1. Ca2AcTaN4 in Aea2: ML-DFT (r2SCAN) energy offset of the second conduction band from the first 0.50 eV
2. Na2Sr17Ca3P14 in Amm2: ML-r²SCAN+rVV10 energy offset of the second conduction band from the first 0.19 eV
3. K4BaNa2CaCl10 in Immm: ML-r²SCAN+rVV10 energy offset of the second conduction band from the first 0.43 eV
4. Ca2SiSe4 in P21/m: ML-r²SCAN+rVV10 energy offset of the second conduction band from the first 0.33 eV